About these data: all values are estimated by a machine-learned model of the named method and are neither calculated nor measured. Some random noise has been added.

Property: dopant segregation energy; system: WIr (relaxed from COD 1523681) on SiGe(001) with a single Se atom replacing Si at the interface (remark: an idealized interface); ML-estimated r2SCAN value: -2.3 eV.
For an extra Sc atom between lattice sites at the interface that Si(001) forms with amorphous Al2O3 (remark: an idealized interface; a learned potential made the glass), ML-estimated r2SCAN gives the interfacial dopant segregation energy as about -2.9 eV.
What does ML-estimated r2SCAN give for the energy of segregation (dopant at the optimal interface site minus dopant in the semiconductor) of a single Cr interstitial at the interface of Si(110) with an overlayer of Al (remark: an idealized interface)? -1.6 eV.
Method: ML-estimated r2SCAN; property: best-site segregation energy; structure: the Zn_Si substitutional defect in the interfacial region of CoSi2 (fluorite type)/Si(111) (remark: an idealized interface); value: -1.2 eV.
ML-estimated r2SCAN puts the bulk-to-interface segregation energy for a single Sb atom replacing Ge at the interface that Ge(110) forms with Hf5Si3 (Mn5Si3 type) (remark: an idealized interface) at -1.53 eV.
Our ML-estimated r2SCAN estimate of the bulk-to-interface transfer energy (dopant energy at the best interface site minus that in the semiconductor) for one Pt atom in an interstitial position at the Ge(110) face beneath a layer of LaRh2 (remark: an idealized interface) is -2.3 eV.
Entry for C at an interstitial site at the interface between amorphous HfO2 and Si3Ge(001) (remark: an idealized interface; a learned potential made the glass): ML-estimated r2SCAN energy of segregation (dopant at the optimal interface site minus dopant in the semiconductor) = -0.77 eV.
Entry for the Zn interstitial at the plane of contact between amorphous Al0.8Y0.2O1.5 and Ge(001) (remark: an idealized interface; a learned potential made the glass): ML-estimated r2SCAN segregation energy (minimum dopant energy over interface sites minus its energy within the semiconductor) = -2.3 eV.
At the ML-estimated r2SCAN level, the segregation energy per dopant atom for S on a host lattice site at the interface of amorphous Ho0.7Si0.3O1.41N0.16 on Ge(001) (remark: an idealized interface; a learned potential made the glass) is -1.71 eV.
For the O interstitial where VSi2 meets SiGe(001) (remark: an idealized interface), the ML-estimated r2SCAN dopant segregation energy (positive if the dopant prefers the semiconductor interior to every interface site) is -0.7 eV.
We report the ML-estimated r2SCAN bulk-to-interface segregation energy for one Ag atom in an interstitial position located at the Ge(001)/amorphous Zr0.8Sc0.2O1.9 boundary (remark: an idealized interface; a learned potential made the glass) as about -1.6 eV.
The table lists the ML-estimated r2SCAN interfacial segregation energy (energy at the preferred interface site, taking the semiconductor interior as zero) for a single vanadium interstitial at the interface that Si(111) forms with ReSi (remark: an idealized interface) as -1.74 eV.
The short answer is that the ML-estimated r2SCAN segregation energy (dopant energy at the best interface site minus that inside the semiconductor) for an interface between Pt and Si(110) containing As on a host lattice site (remark: an idealized interface) is -1.2 eV.
For interstitial Cu at an interface site in the LaSi2/SiGe(001) stack (remark: an idealized interface), ML-estimated r2SCAN gives the interfacial dopant segregation energy as about -1.62 eV.
Result for the O interstitial at the boundary between Si(111) and a film of YCu2 (relaxed from COD 2310298) (remark: an idealized interface), ML-estimated r2SCAN level, interface segregation energy: -1.31 eV.
